ML estimates for known or invented materials (not simulated directly):

We ran ML-r2SCAN+rVV10 with HSE06 band edges on single-layer α-In2Se3 (octahedral In down) on an In(001) electrode (remark: this method failed a lab check) and found that its electron barrier height is -0.53 eV.

When monolayer WS2 on Y(0001) is calculated with ML-r2SCAN+rVV10 with HSE06 band edges (remark: this method failed a lab check), the electron barrier height is 0.57 eV.